Estimates from a network trained on simulations for real and hypothetical materials

- hexagonal AuSn(10-11)/orthorhombic Pb3O4(100) interface: ML-r2SCAN+rVV10 minimum distance across the interface d_min 2.06 Å
- tetragonal LaOCl(001)/rhombohedral RbDyO2(0001) interface: ML-r2SCAN+rVV10 minimum distance across the interface d_min 3.48 Å
- Imma Zn2SnO4(010) [spinel (110)] on P21/c SrNb2O6(010): ML-r2SCAN+rVV10 minimum distance across the interface d_min 1.95 Å
- rock-salt TbTe(100)/orthorhombic BaPdS2(010) interface: ML-r2SCAN+rVV10 minimum distance across the interface d_min 2.63 Å
- Im-3m Mo(110) on Pnma CaTiO3(001): ML-r2SCAN+rVV10 minimum distance across the interface d_min 2.06 Å
- Fd-3m LaRu2(111) on Fm-3m Na2Se(111): ML-r2SCAN+rVV10 minimum distance across the interface d_min 2.66 Å
- tetragonal Nd2O2Te(101)/cubic ScN(100) interface: ML-r2SCAN+rVV10 minimum distance across the interface d_min 2.25 Å
- fcc Al(100)/rhombohedral KErTe2(10-14) interface: ML-r2SCAN+rVV10 minimum distance across the interface d_min 2.84 Å
- hexagonal PbI2(0001) [4H polytype]/trigonal CaIr2P2(0001) interface: ML-r2SCAN+rVV10 minimum distance across the interface d_min 2.98 Å
- monoclinic HfS3(001)/bcc Ta(110) interface: ML-r2SCAN+rVV10 minimum distance across the interface d_min 2.34 Å
- I4/mmm In(101) on Pnma Rb2S5(011): ML-r2SCAN+rVV10 minimum distance across the interface d_min 2.75 Å
- rock-salt LiF(100)/cubic SnSe(100) interface, coincidence cell 2: ML-r2SCAN+rVV10 minimum distance across the interface d_min 3.02 Å
- TiO2(112) (I41/amd)/tetragonal CuGaSe2(103) interface: ML-r2SCAN+rVV10 minimum distance across the interface d_min 1.86 Å
- Pnma YF3(111) on P63/mmc La(0001): ML-r2SCAN+rVV10 minimum distance across the interface d_min 2.43 Å
- bcc Mo(110)/hexagonal Li3As(10-10) interface: ML-r2SCAN+rVV10 minimum distance across the interface d_min 2.54 Å
- R-3m Bi(01-12) on I41/a SrZnF4(112): ML-r2SCAN+rVV10 minimum distance across the interface d_min 2.86 Å